1. monoclinic Pr2P2O7Cl2 [C2/m]: ML-r2SCAN electron density of states mass 3.1 m_e
2. orthorhombic Dy5Ga4Sn10Pd8 [Immm]: ML-r2SCAN interband ε2 (1 eV) 35.4
3. tetragonal Pd9InGa2 [P4/mmm]: ML-r2SCAN interband ε2 (1.5 eV) 30.2
4. MgZn5S8 [F-43m]: ML-r2SCAN (remark: probably metallic, and in good metals electrons carry most of the heat) minimum lattice thermal conductivity 0.791 W/(m K)